Machine-learning estimates, not calculations

1. m-HfO2, Ag_Hf-Sr_Hf complex: ML-HSE06 binding energy (positive if they attract) (Fermi level at the host's own trapped hole's level) 0.01 eV
2. α-GaN, nearest-neighbour pair of an extra O atom between lattice sites and the C_N substitutional defect: ML-predicted HSE06 binding energy (positive if they attract) (between neutral defects) 1.3 eV
3. 4H-SiC, nearest-neighbour configuration of one S atom in place of a host C atom and the Cl_Si substitutional defect: ML-predicted HSE06 complex binding energy for total charge +3 0.2 eV
4. monoclinic ZrO2 in P21/c, substitutional iron on the zirconium sublattice next to a vacant zirconium site: estimated HSE06 fixed-charge binding energy for Fe_Zr(+1) + v_Zr(0) → Fe_Zr–v_Zr(+1) 0.38 eV
5. quartz (SiO2) in P3221, vacancy of O next to interstitial H: ML-HSE06 binding energy with the Fermi level at the valence band's top -1.32 eV
6. bixbyite In2O3, one Ga atom in place of a host In atom as a nearest neighbour of Cd at a site normally held by In: ML-estimated HSE06 binding energy (positive if they attract) (Fermi level at the conduction band's bottom) 0.05 eV
7. h-BN, Re on B's site next to Sb on B's site: surrogate HSE06 binding energy for Re_B(-1) + Sb_B(-1) → Re_B–Sb_B(-2) 1.23 eV
8. InGaZnO4 in P2/m, Sn at a site normally held by Ga adjacent to Y occupying one In site, an ordered alloy: ML-predicted HSE06 neutral complex dissociation energy 0.03 eV
9. zinc-blende GaP in F-43m, complex of Be in place of one Ga atom and Cd in place of one Ga atom: ML-predicted HSE06 equilibrium binding energy at the conduction band's bottom -0.29 eV
10. β-Ga2O3 in C2/m, Fe at an interstitial site paired with one Sn atom in place of a host Ga atom at nearest-neighbour distance: ML-HSE06 complex binding energy with E_F at mid-gap -0.54 eV
11. θ-Al2O3, one Br atom in place of a host O atom in the first coordination shell of the Nb-on-Al substitution: surrogate HSE06 charge-neutral pair binding energy 1.53 eV
12. bulk 2H-WS2, Ge_W-Co_i complex: ML-HSE06 complex binding energy, Ge_W(-1) + Co_i(+1) → Ge_W–Co_i(0) 0.68 eV
13. rutile SnO2, complex of Si in place of one Sn atom and interstitial Cu: ML-HSE06 neutral complex dissociation energy 0.68 eV
14. zinc-blende InP, Si_In substitutional defect immediately neighbouring the B_In substitutional defect: surrogate HSE06 complex binding energy for total charge +1 -0.09 eV
15. C in Fd-3m, Bi atom occupying a C site paired with a P atom occupying a C site: ML-estimated HSE06 complex binding energy with E_F at the conduction band's bottom 0.69 eV
16. germanium, As on Ge's site next to Ba on Ge's site: ML-predicted HSE06 binding energy, neutral complex from neutral partners 1.34 eV